Machine-learning estimates, not calculations

P21/m TaSe3(10-2) on Pnma Sr3SiO(001)
functional: ML-estimated r2SCAN+rVV10
remark: this method failed a lab check: work of separation
work of separation: 1.43 J/m²

film of fcc Pb(111) on 1T-PdTe<sub>2</sub>(0001)
functional: ML-estimated r2SCAN+rVV10
work of separation: 0.9 J/m²

film of rhombohedral BiI<sub>3</sub>(01-12) on rhombohedral Bi<sub>2</sub>Te<sub>2</sub>Se(0001)
functional: ML-estimated r2SCAN+rVV10
work of separation: 0.19 J/m²

film of monoclinic SrBi<sub>2</sub>O<sub>4</sub>(100) on cubic SnTe(110)
functional: ML-estimated r2SCAN+rVV10
work of separation: 0.37 J/m²

film of rock-salt HoAs(100) on orthorhombic PtGe<sub>2</sub>(110)
functional: ML-estimated r2SCAN+rVV10
work of separation: 1.26 J/m²

film of rock-salt TbAs(100) on tetragonal TiAl(101)
functional: ML-estimated r2SCAN+rVV10
work of separation: 1.92 J/m²

P4/nmm Ta2Se(001) on P4/mmm TaRu(110)
functional: ML-estimated r2SCAN+rVV10
work of separation: 1.52 J/m²

Fd-3m ScNi2(111) on P63/mmc NbSe2(0001)
functional: ML-estimated r2SCAN+rVV10
work of separation: 2.29 J/m²

W(110)/SnO<sub>2</sub>(100) (rutile type) stack
functional: ML-estimated r2SCAN+rVV10
remark: this method failed a lab check: a work of adhesion's change between two substrates
work of separation: 3.36 J/m²

film of δ-Ni<sub>2</sub>Si(101) on hexagonal Li<sub>3</sub>P(10-10)
functional: ML-estimated r2SCAN+rVV10
remark: this method failed a lab check: work of separation
work of separation: 1.6 J/m²

Pm-3n Nb3Sn(100) on I-4 Zr3Te(110)
functional: ML-estimated r2SCAN+rVV10
work of separation: 3.61 J/m²

P6/mmm YB2(11-20) on P-6m2 LiPd(10-11)
functional: ML-estimated r2SCAN+rVV10
work of separation: 2.36 J/m²

In(101)/MoO<sub>2</sub>(100) (tugarinovite type) stack
functional: ML-estimated r2SCAN+rVV10
remark: this method has passed no lab check, and failed one on pairs that react
work of separation: 0.84 J/m²

film of tetragonal HfSiS(001) on orthorhombic BaZnOS(011)
functional: ML-estimated r2SCAN+rVV10
remark: this method failed a lab check: work of separation
work of separation: 0.39 J/m²

Al<sub>3</sub>Sc(111)/Y<sub>2</sub>Si<sub>2</sub>O<sub>7</sub>(110) (thortveitite type) stack
functional: ML-estimated r2SCAN+rVV10
remark: this method failed a lab check: a work of adhesion's change between two substrates
work of separation: 1.12 J/m²

film of α-GaGeTe(0001) on cubic C(110)
functional: ML-estimated r2SCAN+rVV10
work of separation: 0.66 J/m²

film of hexagonal WC(11-20) on α-CdP<sub>2</sub>(100)
functional: ML-estimated r2SCAN+rVV10
remark: this method failed a lab check: work of separation
work of separation: 2.2 J/m²

film of CsCl-type YbIn(110) on perovskite Ti<sub>3</sub>AlC(110)
functional: ML-estimated r2SCAN+rVV10
work of separation: 2.92 J/m²

P-62m Pt2Ge(11-21) on Pca21 HfO2(210)
functional: ML-estimated r2SCAN+rVV10
remark: this method failed a lab check: work of separation
work of separation: 1.31 J/m²

film of zinc-blende AlSb(100) on cubic MgSe<sub>2</sub>(100)
functional: ML-estimated r2SCAN+rVV10
work of separation: 0.96 J/m²

film of delafossite PtCoO<sub>2</sub>(0001) on rhombohedral TlBiS<sub>2</sub>(0001)
functional: ML-estimated r2SCAN+rVV10
remark: this method failed a lab check: work of separation
work of separation: 1.33 J/m²

P63/mmc Ti2AlC(0001) on I4/mmm Pt2Si(100)
functional: ML-estimated r2SCAN+rVV10
work of separation: 4.68 J/m²

TiN(001) on In2O3(01−12) (corundum structure)
functional: ML-estimated r2SCAN+rVV10
remark: this method failed a lab check: a work of adhesion's change between two substrates
work of separation: 2.18 J/m²

film of C15 YPt<sub>2</sub>(100) on rhombohedral SrCeN<sub>2</sub>(10-14)
functional: ML-estimated r2SCAN+rVV10
remark: this method failed a lab check: work of separation
work of separation: 2.15 J/m²